crystal  theory  remark  result
hexagonal Cr2AlC(10-10)/cubic BaSnO3(100) junction, lattice match 3  ML-r²SCAN+rVV10  this method failed a lab check  work of interfacial separation 1.81 J/m^2
Cu3Lu–a-ZrO2 interface, with 7 interfacial O atoms per nm²  ML-r²SCAN  a learned potential made the glass  unrelaxed W_ad 3.93 J/m^2